ML estimates for materials that may not exist (not simulated directly).

SbAsPO6 (space group Pnma) / ML-r2SCAN+rVV10 / widest phonon gap: 192 cm-1
Cs4KNaGa2F12 (space group R-3m) / ML-r²SCAN / widest phonon gap: 59 cm-1
LiRhO2 (space group R-3m) / ML-r²SCAN / widest phonon gap: 13 cm-1
CuCrO4 (space group Cmcm) / ML-r2SCAN+U / widest phonon gap: 244 cm-1
Sr2SnTe3F2 (space group Pnma) / ML-r²SCAN / widest phonon gap: 19 cm-1
TePdSb3 (space group I4mm) / ML-r²SCAN / widest phonon gap: 3 cm-1
C13H13NO2 (space group Cc) / ML-r2SCAN+rVV10 / widest phonon gap: 1329 cm-1
AgRhO2 (space group R-3m) / ML-r²SCAN / widest phonon gap: 73 cm-1
Lu3ZnCuO7 (space group C2/c) / ML-r²SCAN / widest phonon gap: 0 cm-1
NaLi3Mg2Si4O12 (space group C2/c) / ML-r²SCAN / widest phonon gap: 125 cm-1
In7GaSb8 (space group F-43m) / ML-r2SCAN+rVV10 / widest phonon gap: 5 cm-1
Rb2TeO4 (space group P2_1/c) / ML-r²SCAN / widest phonon gap: 343 cm-1
Cs7Rb7SrZnS9 (space group P1) / ML-r2SCAN+rVV10 / widest phonon gap: 30 cm-1
TlCr5Se8 (space group R32) / ML-r²SCAN / widest phonon gap: 11 cm-1
Mg2NiWO6 (space group P21212) / ML-r2SCAN+U / widest phonon gap: 41 cm-1
PtPbF6 (space group C2/m) / ML-r2SCAN+rVV10 / widest phonon gap: 167 cm-1
Ca6Cu6Cl17 (space group Cmcm) / ML-r²SCAN / widest phonon gap: 9 cm-1
SnGeSO (space group P212121) / ML-r2SCAN+rVV10 / widest phonon gap: 83 cm-1
Nd4TeRu7O20 (space group P2/c) / ML-r²SCAN / widest phonon gap: 5 cm-1
Fr2IrBr4Cl2 (space group I4/mmm) / ML-r2SCAN+rVV10 / widest phonon gap: 58 cm-1
K4Na2O3 (space group P41) / ML-r2SCAN+rVV10 / widest phonon gap: 12 cm-1
CsPtIO6 (space group P312) / ML-r²SCAN / widest phonon gap: 141 cm-1
GdSeSbO6 (space group P4_2nm) / ML-r2SCAN+U / widest phonon gap: 19 cm-1
In3GaSb4 (space group P-43m) / ML-r2SCAN+rVV10 / widest phonon gap: 5 cm-1
orthorhombic PrGaO3 / ML-r²SCAN / widest phonon gap: 23 cm-1
GdLuAl2O6 (space group C2/m) / ML-r²SCAN / widest phonon gap: 10 cm-1
SrLu2O4 (space group Fd-3m) / ML-r²SCAN / widest phonon gap: 38 cm-1
BSnSbO6 (space group P-31c) / ML-r²SCAN / widest phonon gap: 143 cm-1
Sn3MoO6 (space group C2/c) / ML-r2SCAN+rVV10 / widest phonon gap: 39 cm-1
Sc5Ti3N8 (space group R-3m) / ML-r²SCAN / widest phonon gap: 20 cm-1
K2SiAg2GeS6 (space group I-4) / ML-r²SCAN / widest phonon gap: 88 cm-1
SrBiLu3O7 (space group Cmm2) / ML-r²SCAN / widest phonon gap: 18 cm-1